Machine-learning estimates, not calculations

## Au(001) on SiC(11−20) (4H structure)
estimated r2SCAN+rVV10 results
remark: this method failed its lab check
work of separation W_sep: 2.3 J m-2